Estimated by a model fitted to DFT

| compound | symmetry | case | theory | result |
|---|---|---|---|---|
| monoclinic HfO2 | P21/c | vacant Hf site and Al on the Hf sublattice side by side | ML-estimated HSE06 | binding energy (positive if they attract) (Al_Hf(-1) + v_Hf(-2) → Al_Hf–v_Hf(-3)) 0.76 eV |
| zinc-blende GaAs | - | P on As's site next to Ta on Ga's site | ML-predicted HSE06 | charge-neutral pair binding energy 0.19 eV |
| BN | F-43m | O substituting for N paired with Sr in place of one B atom | ML-estimated HSE06 | defect-pair binding energy for O_N(+1) + Sr_B(+1) → O_N–Sr_B(+2) 1 eV |
| α-Al2O3 | - | Se on O's site next to Si on Al's site | ML-predicted HSE06 | binding energy (Fermi level at the conduction band's bottom) 1.26 eV |
| diamond cubic Si | Fd-3m | nearest-neighbour pair of substitutional Pd on the Si site and the Pd_Si substitutional defect | ML-HSE06 | binding energy of the +2 complex 0.89 eV |
| cubic Sc2O3 | Ia-3 | Cl_O-Li_i pair | surrogate HSE06 | charge-neutral pair binding energy 0.75 eV |
| hexagonal GeO2 | - | one Be atom in an interstitial position as a nearest neighbour of one Fe atom in an interstitial position | surrogate HSE06 | pair binding energy (Be_i(+2) + Fe_i(+2) → Be_i–Fe_i(+4)) -2.03 eV |
| Hf0.5Zr0.5O2 in hafnia's polar orthorhombic form, with Hf and Zr in alternate (001) planes | - | Mg on the Hf site beside Ag at a Zr site | estimated HSE06 | charge-conserving binding energy for Ag_Zr(0) + Mg_Hf(+1) → Ag_Zr–Mg_Hf(+1) 1.12 eV |
| monoclinic ZrO2 | - | single N interstitial adjacent to one Nb atom in place of a host Zr atom | ML-predicted HSE06 | energy released by the reaction Nb_Zr(0) + N_i(-2) → Nb_Zr–N_i(-2) 0.35 eV |
| Si2N2O | Cmc21 | Cu_i-Na_i complex | ML-predicted HSE06 | binding energy in the neutral charge state 3.08 eV |
| wurtzite GaN | - | nearest-neighbor pair of the N vacancy and Re at a Ga site | ML-predicted HSE06 | energy released by the reaction Re_Ga(+2) + v_N(+1) → Re_Ga–v_N(+3) -0.6 eV |
| wurtzite AlN | - | scandium substituting for aluminum next to a Mn_i interstitial | surrogate HSE06 | binding energy with the Fermi level at mid-gap 0.35 eV |
| diamond-cubic Ge | Fd-3m | substitutional Te on the Ge site directly beside the F interstitial | ML-estimated HSE06 | binding energy with pair and constituents neutral 1.54 eV |
| 4H-SiC | - | nearest-neighbour pair of an empty C lattice site and Se at a site normally held by C | estimated HSE06 | energy lowering upon pairing, Se_C(+2) + v_C(+1) → Se_C–v_C(+3) 0.04 eV |
| molybdenite (MoS2) | P63/mmc | Nb_Mo-V_Mo pair | estimated HSE06 | neutral-state association energy 0.34 eV |
| α-quartz SiO2 | - | Ga-on-Si substitution paired with a single Sn atom replacing Si at nearest-neighbour distance | ML-estimated HSE06 | reaction energy gain for Ga_Si(-1) + Sn_Si(0) → Ga_Si–Sn_Si(-1) -0.05 eV |
| bixbyite In2O3 | - | Ca on the In sublattice and a single P atom replacing O on neighbouring sites | ML-estimated HSE06 | Fermi-level-dependent binding energy at the host's own trapped hole's level 1.81 eV |
| InGaZnO4 | P2/m | Be substituting for Ga paired with Hf substituting for Ga, an ordered alloy | estimated HSE06 | complex binding energy with E_F at the conduction band's bottom 0.58 eV |
| zinc-blende GaP | F-43m | nearest-neighbor pair of a Na_Ga substitution and Mn substituting for Ga | estimated HSE06 | fixed-charge binding energy (q = 0) 0.51 eV |
| hexagonal La2O3 | P-3m1 | Hf_La substitution beside carbon substituting for lanthanum | estimated HSE06 | defect-pair binding energy for C_La(-5) + Hf_La(0) → C_La–Hf_La(-5) 1.02 eV |
| β-Si3N4 | - | complex of an extra, interstitial hydrogen atom and a Li_i interstitial | estimated HSE06 | binding energy for H_i(+1) + Li_i(+1) → H_i–Li_i(+2) -0.59 eV |
| fluorite CaF2 | - | Si on Ca's site next to Sn on Ca's site | ML-HSE06 | binding energy (positive if they attract) (Si_Ca(+2) + Sn_Ca(0) → Si_Ca–Sn_Ca(+2)) 0.99 eV |
| β-Ga2O3 | C2/m | Re on Ga's site next to S on O's site | ML-estimated HSE06 | binding energy (positive if they attract) (between neutral defects) 0.09 eV |
| rock-salt MgO | - | nearest-neighbour configuration of an extra Na atom between lattice sites and the Be_Mg substitutional defect | estimated HSE06 | binding energy (positive if they attract) (Be_Mg(-1) + Na_i(+1) → Be_Mg–Na_i(0)) 1.11 eV |
| wurtzite ZnO | - | Si substituting for Zn beside substitutional Mo on the Zn sublattice | ML-estimated HSE06 | association energy for Mo_Zn(+1) + Si_Zn(+2) → Mo_Zn–Si_Zn(+3) -0.89 eV |
| cubic Y2O3 | Ia-3 | complex of an Ag atom occupying an Y site and substitutional Li on the Y sublattice | ML-HSE06 | binding energy (attraction positive) for Ag_Y(-1) + Li_Y(-2) → Ag_Y–Li_Y(-3) 0.04 eV |
| bulk 2H-WSe2 | - | complex of a N_Se substitution and a Sn atom occupying a W site | ML-predicted HSE06 | reaction energy gain for N_Se(0) + Sn_W(0) → N_Se–Sn_W(0) 0.13 eV |
| zinc-blende AlAs | - | La on Al's site next to a vacancy of As | estimated HSE06 | binding energy evaluated at mid-gap 1.25 eV |
| rutile SnO2 | P42/mnm | nearest-neighbor pair of a Co_i interstitial and an As_Sn substitution | ML-predicted HSE06 | binding energy for all-neutral constituents 1.28 eV |
| zircon, ZrSiO4 | - | Li_Zr-V_Zr pair | ML-estimated HSE06 | binding energy of the complex formed via Li_Zr(-3) + v_Zr(-2) → Li_Zr–v_Zr(-5) -0.95 eV |